Estimates, from a fitted model

For each compound: ML-estimated modulus of compression [gigapascals]; ML-estimated formation energy [eV per atom]
Ir0.3Rh0.7 | 295, 0.00
O7PbV2 | 50.1, -1.89
Dy2S7Ir2 | 113, -1.31
Sr0.2Ca0.8N [Pm-3m] | 64, -0.84
Fe0.4Rh1.6 | 238, -0.05
HS3 | 9.4, -0.01
Hf0.57Ag0.43 | 121, -0.12
CaCo2GaP3 | 101, -0.74